At the ML-r2SCAN level, the a-SiO2/a-HfO2 interface with Ti–Y oxide interlayer (cation ratio 75:25) (remark: a learned potential made the glass; this method failed a lab check; the HfO2 is largely crystalline) shows a ΔVth of -0.119 V.
At the ML-r2SCAN level, a-SiO2/a-HfO2 (Y oxide layer, 10.9×10¹⁴ cations cm⁻²) (remark: a learned potential made the glass; this method failed a lab check; the HfO2 is largely crystalline) shows a ΔVth of -0.389 V.